Machine-learning estimates for possibly hypothetical materials (not first-principles results):

amorphous Si79Mg17Fe4 oxide | ML-r²SCAN+rVV10 (remark: a learned potential made the glass) | Young's modulus: 71 GPa